Machine-learning estimates, not calculations

Task: estimate the surrogate DFT-HSE06 result for the Be_i–Mn_i complex in Si-I (remark: shallow levels aren't counted).
Answer: E(+/2+) - E_VBM 0.13 eV

Q: What does ML-predicted DFT-HSE06 give for the Se_O–Na_i complex in anatase TiO2 (remark: shallow levels aren't counted)?
A: The E(5+/7+) - E_VBM is 1.26 eV.

Q: What does ML-DFT-r2SCAN give for Lu_i diffusion in bulk 2H-MoS2 (No. 194) (charge state +1)?
A: The migration barrier is 1.55 eV.

Task: estimate the ML-predicted DFT-r2SCAN result for Bi_i diffusion in monoclinic ZrO2 (No. 14) (charge state +5).
Answer: migration barrier 2.29 eV

Task: estimate the ML-estimated DFT-HSE06 result for the Zn_Ga–O_i complex in monoclinic Ga2O3 (remark: shallow levels aren't counted).
Answer: E(+/2+) - E_VBM 0.46 eV

Q: What does surrogate DFT-HSE06 give for B on N's site next to Zr on B's site in h-BN (P63/mmc) (remark: shallow levels aren't counted)?
A: The E_CBM - E(0/+) is 3.5 eV.

Task: estimate the ML-DFT-HSE06 result for the Na_Al–H_i complex in wurtzite AlN (No. 186).
Answer: binding energy of the complex (> 0 is attractive) for Na_Al (q = -1) + H_i (q = +1) ⇌ (Na_Al–H_i) (q = 0) 1.9 eV

Q: What does ML-estimated DFT-HSE06 give for the Na_i–Na_i complex in α-quartz SiO2 (remark: shallow levels aren't counted)?
A: The E(0/2+) - E_VBM is 5.13 eV.

Q: What does ML-predicted DFT-r2SCAN give for Be_i diffusion in diamond-cubic C (No. 227) (charge state 0)?
A: The migration barrier is 1.69 eV.

Task: estimate the surrogate DFT-HSE06 result for the Mn_Hf–O_i complex in monoclinic HfO2 (remark: shallow levels aren't counted).
Answer: E(5-/4-) - E_VBM 5.39 eV

Task: estimate the ML-estimated DFT-HSE06 result for Sb migration by the interstitial mechanism in GeO2 (P42/mnm) (rutile, charge +1).
Answer: migration barrier 0.89 eV

Task: estimate the ML-DFT-HSE06 result for the Si_C–Sn_C complex in 4H-SiC.
Answer: binding energy of the complex (> 0 is attractive) for Si_C (q = +1) + Sn_C (q = +1) ⇌ (Si_C–Sn_C) (q = +2) 0.88 eV

Q: What does surrogate DFT-HSE06 give for the F_O–Ta_Al complex in theta-Al2O3?
A: The binding energy of the complex (> 0 is attractive) for F_O (q = +1) + Ta_Al (q = +1) ⇌ (F_O–Ta_Al) (q = +2) is -0.51 eV.

Task: estimate the ML-estimated DFT-HSE06 result for the Cu_i–Ga_i complex in wurtzite GaN (No. 186).
Answer: binding energy of the complex (> 0 is attractive) for Cu_i (q = +1) + Ga_i (q = +3) ⇌ (Cu_i–Ga_i) (q = +4) -0.85 eV

Task: estimate the ML-DFT-HSE06 result for Ta on Zn's site next to Ta on Zn's site in wurtzite ZnO (P63mc) (remark: shallow levels aren't counted).
Answer: E(3+/4+) - E_VBM 1.4 eV

Task: estimate the surrogate DFT-HSE06 result for the Mg_Cd–Na_i complex in zincblende CdTe.
Answer: binding energy of the complex (> 0 is attractive) for Mg_Cd (q = 0) + Na_i (q = +1) ⇌ (Mg_Cd–Na_i) (q = +1) 0.04 eV